Surrogate-model predictions for known or invented materials (not first-principles results):

formula, functional, remark, electron Schottky barrier [eV]
In(001) on a SrTe(100) substrate, ML-r2SCAN+rVV10 with HSE06 band edges, this method failed a lab check, 0.93
Pd(111) on a CuInTe2(110) substrate, ML-r2SCAN+rVV10 with HSE06 band edges, this method failed a lab check, 0.25
Ni3N(11-21) on an Al5C3N(0001) substrate, ML-r2SCAN+rVV10 with HSE06 band edges, this method failed a lab check, 0.91
P6/mmm BaAg5(11-21) on R-3 ZnPdF6(01-12), ML-r2SCAN+rVV10 with HSE06 band edges, this method failed a lab check, 0.60
Ag(111) on a GaP(110) substrate, ML-r2SCAN+rVV10 with HSE06 band edges, this method failed a lab check, 1.33
YP(100) on an Au2O3(110) substrate, ML-r2SCAN+rVV10 with HSE06 band edges, this method failed a lab check, 1.10
V(100) on a LiI(110) substrate, ML-r2SCAN+rVV10 with HSE06 band edges, this method failed a lab check, 1.43
CoPt(001) on a Bi2SiO5(110) substrate, ML-r2SCAN+rVV10 with HSE06 band edges, this method failed a lab check, 1.15
Im-3m Mo(110) on R3m GeTe(11-20), ML-r2SCAN+rVV10 with HSE06 band edges, this method failed a lab check, 0.47
I4/mmm In(101) on Immm Rb2PtS2(001), ML-r2SCAN+rVV10 with HSE06 band edges, this method failed a lab check, 1.46
TaNi2(001) on a NaF(100) substrate, ML-r2SCAN+rVV10 with HSE06 band edges, this method failed a lab check, 3.04
HfH2(101) on a ZnGeO3(0001) substrate, ML-r2SCAN+rVV10 with HSE06 band edges, this method failed a lab check, 0.28
NbGe2(0001) on a GaSe(0001) (P6_3/mmc) substrate, ML-r2SCAN+rVV10 with HSE06 band edges, this method failed a lab check, 0.36
"LaZn5(11-21) on a CuGaSe2(110) substrate, coincidence cell 3", ML-r2SCAN+rVV10 with HSE06 band edges, this method failed a lab check, 0.44
Nb2B3(010) on a Bi4Si3O12(100) substrate, ML-r2SCAN+rVV10 with HSE06 band edges, this method failed a lab check, 2.16
CoPt(100) on a GeSe(001) substrate, ML-r2SCAN+rVV10 with HSE06 band edges, this method failed a lab check, 0.87
TiSb2(101) on a V2O5(001) substrate, ML-r2SCAN+rVV10 with HSE06 band edges, this method failed a lab check, 0.26
Au(110) on a WSe2(0001) substrate, ML-r2SCAN+rVV10 with HSE06 band edges, this method failed a lab check, 0.60
Tc(10-10) on a PdSe(100) substrate, ML-r2SCAN+rVV10 with HSE06 band edges, this method failed a lab check, 0.17
Sc2C(01-11) on a Cu3TaS4(100) substrate, ML-r2SCAN+rVV10 with HSE06 band edges, this method failed a lab check, 0.77
Pt(100) on a ZnO(0001)A substrate, ML-r2SCAN+rVV10 with HSE06 band edges, this method failed a lab check, 0.78
NbP(103) on a CaGa2As2(10-14) substrate, ML-r2SCAN+rVV10 with HSE06 band edges, this method failed a lab check, 0.83
Pm-3m TmTl(110) on Fd-3m La2Zr2O7(110), ML-r2SCAN+rVV10 with HSE06 band edges, this method failed a lab check; 4f levels left out, 1.08
Dy(10-10) on a ZnGeO3(0001) substrate, ML-r2SCAN+rVV10 with HSE06 band edges, this method failed a lab check; 4f levels left out, 0.06